Predictions of a model fitted to DFT for known or invented materials:

Crystal  Space group  System  Method  Formation energy [eV]
Ag$_2$ZnSiS$_4$  I$\bar{4}$2m  point defect $\mathrm{Va_{S}}^{0}$, S-rich  ML-r2SCAN+rVV10  2.4
Ni$_7$SbTe  Imm2  point defect $\mathrm{Va_{Sb}}^{0}$, Sb-rich  ML-DFT (r2SCAN)  2.3
Rh$_{17}$In$_2$  R$\bar{3}$m  point defect $\mathrm{Va_{In}}^{0}$, In-rich  ML-DFT (r2SCAN)  2.7
ZnTeSe2  I-43m  neutral Te vacancy, Te-rich  ML-DFT (r2SCAN)  0.9